Surrogate-model predictions

Q: What does estimated r2SCAN+rVV10 give for bcc W(100) on top of hexagonal BaAgP(10-10) (remark: this method failed a lab check: work of separation)?
A: The work of separation is 1.8 J/m².

Task: estimate the estimated r2SCAN+rVV10 result for hexagonal Zr5Ge3(10-10) on top of tetragonal CuBSe2(101) (remark: this method failed a lab check: work of separation).
Answer: work of separation 2.45 J/m²

Task: estimate the estimated r2SCAN+rVV10 result for tetragonal TaAs(101) on top of orthorhombic IrGe(001).
Answer: work of separation 2.69 J/m²

Task: estimate the estimated r2SCAN+rVV10 result for I4/mmm BaO2(001) on I-42d ZnCN2(110).
Answer: work of separation 0.51 J/m²

Q: What does estimated r2SCAN+rVV10 give for fcc Cu(100) on top of orthorhombic K2S3(100) (remark: this method failed a lab check: work of separation)?
A: The work of separation is 1.53 J/m².

Task: estimate the estimated r2SCAN+rVV10 result for hexagonal Re(10-10) on top of rhombohedral ZnSnF6(01-12) (remark: this method failed a lab check: work of separation).
Answer: work of separation 0.65 J/m²

Task: estimate the estimated r2SCAN+rVV10 result for C15 HfMo2(111) on top of fcc Cu(110).
Answer: work of separation 3.88 J/m²

Q: What does estimated r2SCAN+rVV10 give for Fm-3m Al(110) on Fm-3m KBr(100) (remark: this method failed a lab check: work of separation)?
A: The work of separation is 0.24 J/m².

Q: What does estimated r2SCAN+rVV10 give for WC-type MoP(10-10) on top of cubic V3Si(100)?
A: The work of separation is 4.36 J/m².

Task: estimate the estimated r2SCAN+rVV10 result for Immm Nb3B4(001) on Pm-3m Ti3AlC(110).
Answer: work of separation 4.52 J/m²

Q: What does estimated r2SCAN+rVV10 give for Cmcm Pd3S(001) on Fm-3m LiBr(100) (remark: this method failed a lab check: work of separation)?
A: The work of separation is 0.72 J/m².

Q: What does estimated r2SCAN+rVV10 give for cubic LaTe(100) on top of monoclinic Ag2SiS3(001) (remark: this method failed a lab check: work of separation)?
A: The work of separation is 0.96 J/m².

Q: What does estimated r2SCAN+rVV10 give for hexagonal Zn(0001) on top of tetragonal BaS3(101) (remark: this method failed a lab check: work of separation)?
A: The work of separation is 0.59 J/m².

Task: estimate the estimated r2SCAN+rVV10 result for cubic Ir(100) on top of α-Ti3SiC2(0001).
Answer: work of separation 6.89 J/m²

Task: estimate the estimated r2SCAN+rVV10 result for F-43m ZnS(110) on I41/a SrZnF4(001).
Answer: work of separation 0.64 J/m²

Q: What does estimated r2SCAN+rVV10 give for tetragonal WSi2(110) on top of cubic TaN(100)?
A: The work of separation is 3.21 J/m².

Task: estimate the estimated r2SCAN+rVV10 result for cubic NaCl(100) on top of sulvanite-type Cu3TaTe4(100).
Answer: work of separation 0.38 J/m²

Q: What does estimated r2SCAN+rVV10 give for cubic CoAl(100) on top of tetragonal AgInS2(110) (remark: this method failed a lab check: work of separation)?
A: The work of separation is 3.16 J/m².

Task: estimate the estimated r2SCAN+rVV10 result for Pt(111) in contact with Si-ended 312 MAX-structured Ti3SiC2(0001) (remark: this method has passed no lab check, and failed one on pairs that react).
Answer: work of separation 4.7 J/m²

Q: What does estimated r2SCAN+rVV10 give for tetragonal V3B2(110) on top of WC-type MoP(0001)?
A: The work of separation is 5.65 J/m².

Q: What does estimated r2SCAN+rVV10 give for tetragonal PaAs2(001) on top of rock-salt KI(110) (remark: this method failed a lab check: work of separation)?
A: The work of separation is 0.3 J/m².

Task: estimate the estimated r2SCAN+rVV10 result for trirutile Bi2MgO6(100) on top of tetragonal LiOH(001).
Answer: work of separation 0.34 J/m²

Q: What does estimated r2SCAN+rVV10 give for orthorhombic HfSi(001) on top of monoclinic Ga2Se3(010) (remark: this method failed a lab check: work of separation)?
A: The work of separation is 1.26 J/m².

Task: estimate the estimated r2SCAN+rVV10 result for CuZn(110) in contact with In2O3(0001) (corundum type) (remark: this method failed a lab check: a work of adhesion's change between two substrates).
Answer: work of separation 1.56 J/m²

Q: What does estimated r2SCAN+rVV10 give for Rh(001) on ZrC(001) (rock salt structure) (remark: this method has passed no lab check, and failed one on pairs that react)?
A: The work of separation is 3.72 J/m².

Q: What does estimated r2SCAN+rVV10 give for P63/mmc Os(10-11) on P63/mmc Zr2InN(0001)?
A: The work of separation is 5.71 J/m².

Task: estimate the estimated r2SCAN+rVV10 result for Pm-3m LaPb3(110) on P4132 Mo3Al2C(100).
Answer: work of separation 2.29 J/m²

Task: estimate the estimated r2SCAN+rVV10 result for I-4 ZnGa2S4(100) on P-421m AgYTe2(001).
Answer: work of separation 0.3 J/m²

Task: estimate the estimated r2SCAN+rVV10 result for fcc Pb(111) on top of cubic LaB6(111).
Answer: work of separation 0.93 J/m²

Task: estimate the estimated r2SCAN+rVV10 result for Cd(0001) on V-ended V3Si(111) (A15 structure) (remark: this method has passed no lab check, and failed one on pairs that react).
Answer: work of separation 2.38 J/m²

Q: What does estimated r2SCAN+rVV10 give for Pnma PbBi2S4(001) on I-42d CdSnP2(110)?
A: The work of separation is 0.87 J/m².

Task: estimate the estimated r2SCAN+rVV10 result for Pnnm Zr2Se(010) on P21/c LaVO4(010) (remark: this method failed a lab check: work of separation).
Answer: work of separation 1.48 J/m²